ML-r²SCAN+rVV10 gives amorphous Sc88Mg12 oxide (remark: a learned potential made the glass) an energy of formation ΔE$_{f}$ of -3.7 eV/atom.
ML-r²SCAN+rVV10 gives glassy Bi$_{0.64}$La$_{0.36}$O$_{1.5}$ (remark: a learned potential made the glass) an energy of formation ΔE$_{f}$ of -2.2 eV/atom.